Machine-learning estimates, not calculations

ML-HSE06 gives a complex of iodine in place of one oxygen atom and lanthanum replacing a hafnium atom in o-HfO2 [Pca21] a defect-pair binding energy for I_O(+1) + La_Hf(-1) → I_O–La_Hf(0) of 0.6 eV.